Learned estimates of DFT results for possibly hypothetical materials (not first-principles results).

La₂Co₂Sn₂O (#12) by ML-DFT (r2SCAN) -> estimated E_gap 0.0 eV
CdNiHfSb2Te (P3m1), (10-11) surface by ML-r2SCAN+rVV10 -> surface energy per unit area 0.7 J/m^2
tetragonal Ti₅Se₄(100) on a rhombohedral lithium tantalate (112̄0) substrate by ML-r2SCAN+rVV10 with HSE06 band edges (remark: this method failed a lab check) -> Schottky barrier height for electrons 0.5 eV
non-crystalline Al-Si-Zr-Hf-O-N (cation ratio Al:Si:Zr:Hf = 37:24:20:19, N/(N+O) = 0.35) by ML-r2SCAN with HSE06's shift (remark: a learned potential made the glass; this method failed a lab check) -> estimated Tauc gap energy ET 3.9 eV
LaMgGa₂Si₂ (#164) by ML-DFT (r2SCAN) -> enthalpy of formation -0.4 eV per atom
La₂YSi₂ (#127) by ML-DFT (r2SCAN) -> rigidity modulus 44 GPa
Zr₃Cu₄Si₂ deposited on 4H-SiC(0001) by ML-r2SCAN with HSE06 band edges (remark: this method failed a lab check) -> Schottky barrier height for electrons 0.8 eV
BaCaNb₂P₂O₄ (#14) by ML-DFT (r2SCAN) -> enthalpy of formation -2.5 eV per atom
BaY₂PbF₁₀ (#148) by ML-DFT (r2SCAN) -> mh 8 m₀
RbZnCl3 (Cmc21), (010) surface by ML-r2SCAN+rVV10 -> valence band maximum below the vacuum level 7.0 eV
K₃Cu₃P₂ (#166) by ML-hybrid DFT (HSE06) -> estimated E_gap 2.0 eV
a-Al₂O₃ with a crystalline Hf₃Ni overlayer, with 4.5 interfacial O atoms per nm² by ML-DFT (r2SCAN) (remark: a learned potential made the glass) -> rigid work of separation 3.2 J/m^2
cubic aluminum(111) grown on cubic HoHg(110) by ML-r2SCAN+rVV10 (remark: this method failed a lab check) -> work of interfacial separation 2.0 J/m^2
TaBr₂Te₂ (#62), Br/Ta site exchange, charge: 0 by ML-r2SCAN+rVV10 -> E_f (close antisite pair) 3.9 eV
Cs₂Y₂CeSe₆ (#12) by ML-r2SCAN+rVV10 -> mh 1.4 m₀
BaSc5Sb (P4/mmm) by ML-DFT (PBEsol) -> B0 45 GPa
CuPdB₄ (#65) by ML-DFT (PBEsol) -> electrical resistivity at 300 K 16 micro-ohm cm
HgMn3O(PO4)3 (Ccc2) by ML-r2SCAN+U -> average electron effective mass 1.7 m₀
non-crystalline InSnSiOx (In:Sn:Si = 62:23:15) by ML-r2SCAN+rVV10 (remark: a learned potential made the glass) -> dens. 6.2 g/cm^3
Na₂BiSbS₄ (#11) by ML-hybrid DFT (HSE06) -> estimated E_gap 1.7 eV
CdSnF₆ (#148) by ML-DFT (r2SCAN) (remark: without LO-TO splitting) -> maximum zone-center phonon frequency (no LO-TO splitting) 609 cm^-1
In₀.₃₇₅Ga₀.₆₂₅As₀.₄₃₇₅Sb₀.₅₆₂₅/Al₀.₀₆₂₅Ga₀.₉₃₇₅As₀.₃₁₂₅Sb₀.₆₈₇₅ heterostructure, coherently strained to (001)-oriented InP by ML-HSE06 + SOC (remark: this method failed a lab check) -> CBM of Al₀.₀₆₂₅Ga₀.₉₃₇₅As₀.₃₁₂₅Sb₀.₆₈₇₅ relative to In₀.₃₇₅Ga₀.₆₂₅As₀.₄₃₇₅Sb₀.₅₆₂₅ 0.3 eV
Zn₂RhO₄ (#74) by ML-DFT (r2SCAN) -> enthalpy of formation -1.3 eV per atom
tantalum carbide deposited on aluminum antimonide (001) by ML-DFT (r2SCAN) -> interfacial energy 1.6 J/m^2